Calculated results with some random noise added

When O on the N site paired with Si in place of one B atom in h-BN is calculated with approximate HSE06, the thermodynamic charge transition level (+2/+1) from the valence band is 2.34 eV. When the Re_W-V_W complex in bulk 2H-WSe2 is calculated with approximate HSE06, the ε(-1/-2) − E_V is 0.81 eV. When the Al_Hf-Ti_Hf complex in HfZrO4 [Pc] (an ordered alloy) is calculated with approximate HSE06 (remark: Al_Hf–Ti_Hf(+1) can rearrange into a lower defect; Al_Hf–Ti_Hf can rearrange into a lower defect; the host may rearrange around Al_Hf–Ti_Hf(+1)), the transition level above valence band (+1/0) is 1.16 eV. When the nearest-neighbour pair of the N_O substitutional defect and a single Ti atom replacing Zr in monoclinic ZrO2 [P21/c] is calculated with approximate HSE06 (remark: N_O–Ti_Zr(+7) may not be converged; N_O–Ti_Zr(+5) may not be converged), the E(+7/+5) − E_VBM is 0.1 eV. When the Al_Hf-Ta_Hf complex in monoclinic HfO2 is calculated with approximate HSE06, the transition level for +1/0 relative to the VBM is 0.01 eV. When substitutional Al on the Si sublattice paired with N in place of one O atom in zircon (ZrSiO4) is calculated with approximate HSE06 (remark: the host may rearrange around Al_Si–N_O(+2)), the transition level for +2/-1 relative to the VBM is 2.47 eV. When C on O's site next to Zn on Al's site in alpha-Al2O3 is calculated with approximate HSE06, the transition level above valence band (+1/-1) is 3.89 eV. We ran approximate HSE06 on Pt on Si's site next to interstitial Li in silicon (remark: at or just beyond a band edge in HSE06) and found that its position of the +2/+1 level above the VBM is -0.19 eV. When N at a site normally held by O and the F_O substitutional defect on neighbouring sites in wurtzite ZnO is calculated with approximate HSE06, the thermodynamic +1/0 level above the valence band is 0.64 eV. When the Be_Ga substitutional defect in the first coordination shell of one C atom in place of a host O atom in β-Ga2O3 [C2/m] is calculated with approximate HSE06 (remark: Be_Ga–C_O(+5) has rearranged away from the named sites; Be_Ga–C_O(+5) may not be converged), the +5/+3 level, VBM-referenced is 2.29 eV. When Fe on Ga's site next to interstitial Ga in wurtzite GaN is calculated with approximate HSE06 (remark: Fe_Ga–Ga_i(+2) has rearranged away from the named sites; Fe_Ga–Ga_i(+1) has rearranged away from the named sites), the ε(+2/+1) referenced to the valence band edge is 1.93 eV. We ran approximate HSE06 on a complex of C replacing a Si atom and a Zr atom occupying a Si site in α-quartz SiO2 and found that its location of ε(0/-1) above the valence band edge is 6.58 eV. We ran approximate HSE06 on F on O's site next to N on O's site in bixbyite In2O3 [Ia-3] and found that its transition level above valence band (+3/+2) is 1.01 eV. When the N vacancy in β-Si3N4 is calculated with approximate HSE06, the (+3/+1) level measured from the valence band maximum is 0.15 eV. We ran approximate HSE06 on Sn at a site normally held by Ga in the first coordination shell of Si on the Ga sublattice in InGaZnO4 [P2/m] (an ordered alloy) (remark: at or just beyond a band edge in HSE06) and found that its +2/0 ionization level above the VBM is 3.46 eV. We ran approximate HSE06 on the Al_Sn-Ga_Sn complex in tetragonal rutile SnO2 (remark: the host may rearrange around Al_Sn–Ga_Sn(+1); a lower state of Al_Sn–Ga_Sn(+1) may be missing) and found that its transition level above valence band (+1/-1) is 0.86 eV.